Machine-learning estimates, not calculations

Within estimated DFT-HSE06, the Pd-W pair (Pd_{Si}–W_{Si}) in 4H-SiC is found to have an association energy for neutral defects (positive = bound) of 1.87 eV.
Within estimated DFT-HSE06, the Fe-Li pair (Fe_{Al}–Li_{i}) in alpha-Al2O3 in R-3c (remark: shallow levels aren't counted) is found to have a (+3/+2) triple donor level above the valence band of 0.08 eV.
The K-Ni pair (K_{i}–Ni_{i}) in monoclinic HfO2 was studied in estimated DFT-HSE06 (remark: shallow levels aren't counted), where its (+4/+3) transition level above the valence band equals 0.76 eV.
Within ML-predicted DFT-HSE06, the Ca-Cl pair (Ca_{In}–Cl_{i}) in bixbyite In2O3 in Ia-3 is found to have an association energy for Ca_{In}^{×} + Cl_{i}^{•} -> (Ca_{In}-Cl_{i})^{•} (positive = bound) of 0.61 eV.
The Si-Ni pair (Si_{Zr}–Ni_{i}) in monoclinic ZrO2 was studied in ML-DFT-HSE06, where its association energy for Si_{Zr}^{×} + Ni_{i}^{•} -> (Si_{Zr}-Ni_{i})^{•} (positive = bound) equals 1.11 eV.
The As-Ta pair (As_{Al}–Ta_{Al}) in wurtzite AlN was studied in surrogate DFT-HSE06, where its association energy for As_{Al}^{×} + Ta_{Al}^{×} -> (As_{Al}-Ta_{Al})^{×} (positive = bound) equals 1.27 eV.
Au on Si's site next to Zn on Si's site in diamond cubic Si in Fd-3m was studied in ML-DFT-HSE06 (remark: shallow levels aren't counted), where its (0/-1) acceptor level above the valence band equals 0.38 eV.
Within ML-estimated DFT-HSE06, the Zr-Cr pair (Zr_{Ge}–Cr_{i}) in α-quartz GeO2 in P3_121 is found to have an association energy for neutral defects (positive = bound) of 0.51 eV.
Within ML-DFT-HSE06, the Mn-N pair (Mn_{La}–N_{O}) in hexagonal La2O3 is found to have an association energy for neutral defects (positive = bound) of 0.73 eV.
Within ML-DFT-HSE06, the Mg-Cu pair (Mg_{In}–Cu_{i}) in CuAu-type In0.5Ga0.5As (an ordered alloy) is found to have an association energy for neutral defects (positive = bound) of 1.04 eV.
Within ML-estimated DFT-HSE06, the Sn-F pair (Sn_{Ge}–F_{i}) in Ge-I is found to have an association energy for Sn_{Ge}^{×} + F_{i}^{•} -> (Sn_{Ge}-F_{i})^{•} (positive = bound) of -0.02 eV.
Within ML-DFT-HSE06, Mg on Ga's site next to Ta on Ga's site in β-Ga2O3 in C2/m (remark: shallow levels aren't counted) is found to have a (+1/0) donor level above the valence band of 3.79 eV.